formula	space group	method	DOS(E_F) [per eV per atom]
Cu6Sb2Se	P-62m	ML-DFT-r2SCAN	0.301
RbSrAu₃ intermetallic	Cmcm	ML-DFT-r2SCAN	0.253
Nd₁₁Pt₄Mg₉ intermetallic	Cmmm	ML-DFT-r2SCAN	0.81
Al₆SiAg₃	C222	ML-DFT-r2SCAN	0.292
Sc₆RuCu₅ intermetallic	Cmmm	ML-DFT-r2SCAN	0.677
titanium vanadium gallium oxide (TiV₃Ga₂O₂)	P3m1	ML-DFT-r2SCAN	0.422
Ti₄GaAl₅ intermetallic	P4/m	ML-DFT-r2SCAN	0.577
Ba2Ca3	Pmm2	ML-DFT-r2SCAN	0.688